In place of calculations or measurements, all entries below give a machine-learned model's estimate of what the named method would yield. Some random noise has been added.

Evaluating the interfacial segregation energy for vanadium at an interstitial site at the interface that Si(111) forms with LaIr5 (relaxed from COD 1523280) (remark: an idealized interface) with ML-estimated r2SCAN meta-GGA gives about -2.0 eV.
For reference, the ML-estimated r2SCAN meta-GGA dopant segregation energy (best interface site relative to the semiconductor interior, negative if the interface is preferred) for the WC/Si(111) heterointerface hosting a single magnesium atom replacing Si (remark: an idealized interface) is -3.4 eV.
If you need the segregation energy per dopant atom for an extra nitrogen atom between lattice sites at the plane of contact between amorphous Dy2O3 and SiGe(001) (remark: an idealized interface; a learned potential made the glass), ML-estimated r2SCAN meta-GGA gives about -1.25 eV.
Note on an interface between Mo3P (relaxed from COD 4333614) and Si(111) containing a single indium atom replacing Si (remark: an idealized interface): segregation energy (negative when the best interface site is more stable than a site inside the semiconductor) with ML-estimated r2SCAN meta-GGA is -1.2 eV.
